Surrogate-model predictions

hexagonal WB$_2$(0001)/trigonal Co$_2$AlSi$_2$(0001) / ML-r2SCAN+rVV10 / work of separation: 4.64 J/m²
cubic La(100)/MgCu2-type YPt$_2$(100) / ML-r2SCAN+rVV10 / work of separation: 3.03 J/m²
I4/mmm TiGa3(101) on Fm-3m Al(110) / ML-r2SCAN+rVV10 / work of separation: 2.2 J/m²
rhombohedral PdCoO$_2$(01$\bar{1}$5)/rhombohedral InSe(0001) / ML-r2SCAN+rVV10 (remark: this method failed a lab check: work of separation) / work of separation: 1.11 J/m²